Learned estimates of DFT results for possibly hypothetical materials (not calculations).

Formula  Symmetry  Method  Predicted VBM–CBM gap [eV]
BaFeAtO6  I-4, #82  ML-r²SCAN+U  0.99
ScNb14Al  P4/mmm, #123  ML-r²SCAN  0.00
NbVSb2C  Pna2_1, #33  ML-r²SCAN  0.00
lanthanum orthoarsenate  I4_1/amd, #141  ML-r²SCAN+rVV10  4.90